Estimates for ideal, clean interfaces

{"compound": "YPt₂(111) (Fd3̄m) on a diplatinum silicide (101) (I4/mmm) substrate", "method": "ML-predicted r²SCAN+rVV10", "work of separation W_sep [J m-2]": 3.18}